ML-r2SCAN predicts that the (110) surface of Sc2AuGa (space group Fm-3m) has a surface energy γ of 1.19 J/m2. ML-r2SCAN gives AgCuGa<sub>2</sub>Se<sub>4</sub> (space group I-4, no. 82) a low-frequency dielectric constant of 11.6. ML-r2SCAN predicts that Ga<sub>6</sub>Si<sub>15</sub>Mo<sub>5</sub> (space group I4/mcm, no. 140) has a bulk modulus B of 156 GPa. ML-HSE06 predicts that CaVSb<sub>2</sub>O<sub>8</sub> (space group Cmmm, no. 65) has an ion-clamped dielectric constant of 4.36. ML-r2SCAN predicts that Mg<sub>3</sub>Ni<sub>3</sub>SnGe<sub>2</sub> (space group P2<sub>1</sub>/m, no. 11) has a ΔH<sub>f</sub> of -0.28 eV atom⁻¹. ML-r2SCAN predicts that a neutral Mn vacancy in LiMnCu2 (space group P4/mmm) (Mn-rich) has a formation energy of 1.05 eV. ML-r2SCAN gives Fe<sub>20</sub>Al<sub>3</sub>B<sub>6</sub> (space group Fm-3m, no. 225) an estimated band-gap energy of 0.00 eV. ML-r2SCAN gives Mg<sub>3</sub>W<sub>2</sub>GaC<sub>4</sub> (space group P6<sub>3</sub>/mmc, no. 194) a bulk modulus B of 160 GPa. ML-r2SCAN predicts that MgCrO<sub>4</sub> (space group R-3c, no. 167) has an ion-clamped dielectric constant of 3.47. ML-r2SCAN gives paired Ni-on-Ge and Ge-on-Ni antisites in NiGe (space group C2/m, no. 12) (charge: 0) a ΔE for site exchange of a nearby atom pair of 2.04 eV. ML-r²SCAN+rVV10 with HSE06 band edges predicts that C at the Se position in CaZn<sub>4</sub>Te<sub>4</sub>Se (space group C2/m, no. 12) (in the growth limit that most favours this defect) (remark: further charges may be stable) has a formation energy for E<sub>F</sub> in the middle of the band gap of 3.15 eV. ML-r²SCAN+rVV10 predicts that cubic strontium oxide (100) grown on orthorhombic molybdenum trioxide (100) (remark: this method failed a lab check) has an ideal work of separation of 0.56 J/m2. ML-r²SCAN with HSE06 band edges gives N on O's site in BiSbO4 (space group C2/c) (remark: further charges may be stable) an ε(0/1-) − E<sub>v</sub> of 2.09 eV. ML-r2SCAN predicts that amorphous Al<sub>2</sub>O<sub>3</sub>–SiO<sub>2</sub>–SrO (27.4 mol% Al<sub>2</sub>O<sub>3</sub>, 42 mol% SiO<sub>2</sub>, 30.6 mol% SrO) (remark: a learned potential made the glass) has an estimated energy gap including band tails of 4.26 eV. ML-r2SCAN predicts that YScAg4 (space group Cmmm) has a shear elastic modulus of 33.4 GPa. ML-r²SCAN+rVV10 predicts that amorphous Ta<sub>2</sub>O<sub>5</sub>–HfO<sub>2</sub>–Al<sub>2</sub>O<sub>3</sub>–TeO<sub>2</sub> (42.7 mol% Ta<sub>2</sub>O<sub>5</sub>, 36.6 mol% HfO<sub>2</sub>, 9.9 mol% Al<sub>2</sub>O<sub>3</sub>, 10.7 mol% TeO<sub>2</sub>) (remark: a learned potential made the glass) has a Young's modulus of 101 GPa. ML-r²SCAN with hybrid band edges gives a-Sr<sub>0.8</sub>Ti<sub>0.2</sub>O<sub>1.2</sub> in contact with InGaAs<sub>2</sub> (remark: a learned potential made the glass; this method failed a lab check) a ΔE<sub>c</sub> (insulator relative to the semiconductor) of 2.39 eV. ML-r²SCAN+rVV10 with HSE06 band edges predicts that P-3m1 BaMg2P2(0001) on P41212 SiO2(101) has a valence band step from the substrate to the film of 3.88 eV. ML-r2SCAN predicts that the (11-20) face of Ca<sub>3</sub>Cr<sub>2</sub>S<sub>6</sub> (space group R-3c, no. 167) (from the bulk band edges) has an ionization potential (IP) of 4.26 eV. ML-r²SCAN+rVV10 with HSE06 band edges predicts that the cubic zinc selenide (110)/cubic rubidium telluride (110) interface has a valence band step from the substrate to the film of -0.05 eV. ML-r2SCAN gives Cd<sub>3</sub>MoN<sub>4</sub> (space group I-42m, no. 121) a ΔH<sub>f</sub> of -0.04 eV atom⁻¹. ML-r2SCAN gives Sc<sub>6</sub>PtS<sub>5</sub> (space group C2/m, no. 12) a resistivity ρ at 300 K of 63 μΩ·cm. ML-r2SCAN gives the (11-20) face of CuMgBe<sub>2</sub>AlO<sub>5</sub> (space group R3m, no. 160) an ionization potential (IP) of 3.89 eV. ML-r²SCAN+rVV10 predicts that the (100) face of Sc<sub>2</sub>OsSi (space group Fm-3m, no. 225) has a surface energy γ of 1.62 J/m2. ML-r²SCAN with HSE06 band edges gives La at the Hg position in HgZnS<sub>2</sub> (space group P-4m2, no. 115) (in the growth limit that most favours this defect) (remark: further charges may be stable) a formation energy for E<sub>F</sub> in the middle of the band gap of 1.15 eV. ML-HSE06 predicts that CsCdAs (space group P6<sub>3</sub>/mmc, no. 194) has an estimated band-gap energy of 0.53 eV. ML-r2SCAN predicts that Sr<sub>2</sub>Mg<sub>3</sub>Bi<sub>4</sub>B<sub>6</sub>O<sub>20</sub> (space group P-1, no. 2) has a low-frequency dielectric constant of 15.3. ML-r2SCAN predicts that a-SiO<sub>2</sub>/a-HfO<sub>2</sub> (oxide layer: 50% In + 50% Nd) (remark: a learned potential made the glass; this method failed a lab check; the HfO2 is largely crystalline) has a threshold voltage shift of -0.383 V. ML-PBE0 gives Hf3GeO8 (space group I-42m) an ion-clamped dielectric constant of 4.21. ML-r2SCAN gives ZrIn<sub>3</sub> (space group Pm-3m, no. 221) a shear elastic modulus of 23.8 GPa. ML-r2SCAN predicts that YZn<sub>12</sub> on top of aluminum phosphide (001) has an interface energy of 0.81 J/m2. ML-r²SCAN+rVV10 gives amorphous SiO<sub>2</sub>–Al<sub>2</sub>O<sub>3</sub>–TiO<sub>2</sub> (87.6 mol% SiO<sub>2</sub>, 8.1 mol% Al<sub>2</sub>O<sub>3</sub>, 4.3 mol% TiO<sub>2</sub>) (remark: a learned potential made the glass) a Young's modulus of 69 GPa.